Estimated by a model fitted to DFT

Task: estimate the ML-estimated r²SCAN+rVV10 result for Immm V3B4(001) on P4mm PbTiO3(210) (remark: this method failed a lab check: work of separation).
Answer: work of separation per unit area 2.88 J m⁻²

Q: What does ML-estimated r²SCAN+rVV10 give for niobium diantimonide (001) (C2/m) on top of Ca4Sb2O (001) (I4/mmm) (remark: this method failed a lab check: work of separation)?
A: The work of separation per unit area is 1.09 J m⁻².

Task: estimate the ML-estimated r²SCAN+rVV10 result for SrTl (100) (Pm-3m) on top of Ba3In2O6 (001) (I4/mmm) (remark: this method failed a lab check: work of separation).
Answer: work of separation per unit area 1.46 J m⁻²

Q: What does ML-estimated r²SCAN+rVV10 give for R-3m LiPb(01-12) on Fm-3m CoSi2(110)?
A: The work of separation per unit area is 1.62 J m⁻².

Task: estimate the ML-estimated r²SCAN+rVV10 result for LaCuO2 (01-12) (R-3m) on top of zirconia (111) (P21/c).
Answer: work of separation per unit area 1.37 J m⁻²

Task: estimate the ML-estimated r²SCAN+rVV10 result for TaNi2 (110) (I4/mmm) on top of Ru7B3 (10-10) (P63mc).
Answer: work of separation per unit area 5.41 J m⁻²

Q: What does ML-estimated r²SCAN+rVV10 give for thorium monoselenide (100) (Fm-3m) on top of niobium phosphide (001) (I41md)?
A: The work of separation per unit area is 2.41 J m⁻².

Q: What does ML-estimated r²SCAN+rVV10 give for molybdenum diphosphide (021) (Cmc21) on top of SnSb2Te4 (0001) (R-3m) (remark: this method failed a lab check: work of separation)?
A: The work of separation per unit area is 0.65 J m⁻².